Surrogate-model predictions

According to estimated r2SCAN+rVV10, Fm-3m Al(110) on a Pm-3m HoHg(110) substrate has an interface separation energy of 2.07 J/m2.
At the estimated r2SCAN+rVV10 level, Fm-3m LaBi(100) on a P-3m1 Co2AlSi2(11-20) substrate shows an interface separation energy of 1.73 J/m2.
According to estimated r2SCAN+rVV10, Sb(0001) on RuO2(110) (rutile structure) (remark: this method has passed no lab check, and failed one on pairs that react) has a work of interfacial separation per unit area of 1.03 J/m2.
At the estimated r2SCAN+rVV10 level, Pm-3m CuAu3(100) on a P63/mmc Ru2B3(10-12) substrate shows an interface separation energy of 3.6 J/m2.
According to estimated r2SCAN+rVV10, P63/mmc Hf2S(0001) on Cmcm ZrSi(001) has an interface separation energy of 3.27 J/m2.
At the estimated r2SCAN+rVV10 level, R-3m Bi(0001) on C2/c YNbO4(010) (remark: this method failed a lab check: work of separation) shows an interface separation energy of 0.33 J/m2.
According to estimated r2SCAN+rVV10, Pnma PtSi(101) on an I4/m Ga2Te5(100) substrate (remark: this method failed a lab check: work of separation) has an interface separation energy of 0.83 J/m2.
At the estimated r2SCAN+rVV10 level, the Cu(111)–YVO4(100) (zircon type) interface (remark: this method failed a lab check: a work of adhesion's change between two substrates) shows a work of interfacial separation per unit area of 0.74 J/m2.